Note: every value here is a machine-learned estimate of the named method's result; none was calculated or measured. Some random noise has been added.

In ML-predicted r2SCAN, the interfacial work of separation associated with the Ni(001)/Y2SiO5(-111) (X2 oxyorthosilicate structure) junction incorporating B at a coverage of 1/3 ML (remark: not checked against measurements) is 1.36 J/m2.
ML-predicted r2SCAN interfacial work of separation (both surfaces relaxed, impurity retained by the one that binds it more strongly) for an overlayer of Ru(0001) on PdCoO2(01-12) (delafossite structure) with S at a coverage of 0.42 ML at the buried interface (remark: not checked against measurements): about 0.26 J/m2.
The table lists the ML-predicted r2SCAN relaxed work of separation (cost per unit area of detaching the film, with the impurity on the more favourable face) for Ti-ended Mn5Si3-type Ti5Si3(0001) coated with In(101), with 9.1e14 Zr atoms per square centimetre at the boundary (remark: not checked against measurements) as about 2.32 J/m2.
Modelling the Nb(110)/B-ended CuAl2-type Ta2B(001) junction incorporating C at a dose of 1.3e15 cm^-2 (remark: not checked against measurements) with ML-predicted r2SCAN, one finds that the relaxed adhesion energy (work per area to split the interface, minimized over which surface keeps the impurity) is about 3.4 J/m2.
The ML-predicted r2SCAN+rVV10 number for the relaxed work of separation (cost per unit area of detaching the film, with the impurity on the more favourable face) of Cd(0001)/ReB2(10-10) (rhenium diboride structure) with B at an areal density of 10.2 nm^-2 between film and substrate (remark: this method has passed no lab check, and failed one on pairs that react) is about 1.9 J/m².
Density functional theory with ML-predicted r2SCAN puts the relaxed interfacial work of separation for Re(0001) bonded to Mo2N(001) (anti-anatase structure) with a sheet density of 2.2e14 H atoms per cm² in between (remark: not checked against measurements) at 3.3 J/m².
Modelling an interface holding Ti at a coverage of 0.86 ML between Sb(0001) and NaCl(001) (rock salt structure) (remark: not checked against measurements) with ML-predicted r2SCAN, one finds that the work of adhesion (energy per area to part the interface into relaxed surfaces, leaving the impurity where the energy is lower) is 0.02 J/m².
Next is the Mo(110)/bixbyite-type Y2O3(110) stack with 6.3e14 atoms/cm² of O between the layers (remark: not checked against measurements), where ML-predicted r2SCAN puts the relaxed separation energy per unit area at about 1.1 J/m2.
For Ni(111) on PtCoO2(01-12) (delafossite structure) with 4.3e14 F atoms per square centimetre trapped beneath the film (remark: not checked against measurements), the ML-predicted r2SCAN relaxed separation work is 1.52 J/m2.
ML-predicted r2SCAN+rVV10 | Sb(0001)/LaGaO3(120) (orthorhombic perovskite structure) with a sheet density of 4.7e14 Ti atoms per cm² between film and substrate (remark: this method failed a lab check: a work of adhesion's change between two substrates) | separation energy per unit area (after relaxation, impurity kept on the side that minimizes the energy) | 1.1 J/m2
In this work, the relaxed film-substrate work of separation for an interface holding 1.3e15 S atoms per square centimetre between Ag(111) and Mo5Si3(101) (W5Si3 structure) (remark: this method has passed no lab check, and failed one on pairs that react) at the ML-predicted r2SCAN+rVV10 level is 0.9 J/m².
The value we adopt for the ML-predicted r2SCAN relaxed work of adhesion of a layer of Mo(110) on a substrate of TiO2-ended SrTiO3(001) (cubic perovskite structure) with B at a dose of 8.2e14 cm^-2 sandwiched between them (remark: not checked against measurements) is 2.31 J/m2.
The ML-predicted r2SCAN+rVV10 relaxed work of separation (impurity left on the energetically preferred surface) for the Au(111)/rock salt-type HfN(110) interface with B at an areal density of 9.7 nm^-2 (remark: this method has passed no lab check, and failed one on pairs that react) is about 2.5 J/m².
ML-predicted r2SCAN | the Mg(0001)-on-W-ended WC(0001) (tungsten carbide structure) interface carrying 1.1e15 H atoms per square centimetre (remark: not checked against measurements) | film-substrate work of separation (including relaxation, with the impurity remaining on the surface where it is more stable) | 1.8 J/m²
